Estimated by a model fitted to DFT

alpha-Al2O3 (R-3c), Be atom occupying an Al site next to substitutional Be on the Al sublattice by estimated HSE06 (remark: shallow levels aren't counted) → transition level for -1/-2 relative to the VBM 2.05 eV
4H-SiC, extra Fe atom between lattice sites adjacent to a single Co interstitial by ML-estimated HSE06 (remark: shallow levels aren't counted) → transition level above valence band (+3/+2) 0.2 eV